Machine-learning estimates for known or invented materials (not simulated directly).

When Y6Am12AgBi11 (space group Pm-3m) is calculated with ML-r²SCAN, the intrinsic resistivity at 300 K is 85 uOhm cm.
We ran ML-r2SCAN+rVV10 on a Sn (100) contact to 1L SnSe$_{2}$ and found that its work of separation without relaxation is 0.70 J/m2.